ML estimates for materials that may not exist (not first-principles results).

ML-r2SCAN+rVV10 shifted to the HSE06 gap gives Sn₂KBr₅ (#140) a direct absorption coefficient at 589 nm of 0.0 per μm. ML-r2SCAN+U shifted to the HSE06 gap gives NiBiO3 (R3) a direct absorption coefficient at 589 nm of 9.5 per μm. ML-r2SCAN shifted to the HSE06 gap gives Rb3Ba6Y2Sb3O18 (Immm) a direct absorption coefficient at 589 nm of 0.0 per μm. ML-r2SCAN+rVV10 shifted to the HSE06 gap gives AsS₂H (#62) a direct absorption coefficient at 589 nm of 0.0 per μm. ML-r2SCAN shifted to the HSE06 gap gives Cr₂ULiNaS₆ (#1) a direct absorption coefficient at 589 nm of 1.9 per μm. ML-r2SCAN+U shifted to the HSE06 gap gives B₃VO₇ (#20) a direct absorption coefficient at 589 nm of 0.0 per μm. ML-r2SCAN shifted to the HSE06 gap + SOC gives Bi2TeS2 (R-3m) a direct absorption coefficient at 589 nm of 47.5 per μm. ML-r2SCAN+rVV10 shifted to the HSE06 gap predicts that C₄H₃CuCl₂N₂ (#14) has a direct absorption coefficient at 589 nm of 0.4 per μm. ML-r2SCAN shifted to the HSE06 gap predicts that Zr(CO3)2 (Pbcn) has a direct absorption coefficient at 589 nm of 0.0 per μm. ML-r2SCAN shifted to the HSE06 gap predicts that CsLaC₂O₆ (#15) has a direct absorption coefficient at 589 nm of 0.0 per μm. ML-r2SCAN+U+rVV10 shifted to the HSE06 gap predicts that VMgInCl₆ (#163) has a direct absorption coefficient at 589 nm of 4.3 per μm. ML-r2SCAN shifted to the HSE06 gap predicts that MgYb₂Se₄ (#227) has a direct absorption coefficient at 589 nm of 8.7 per μm.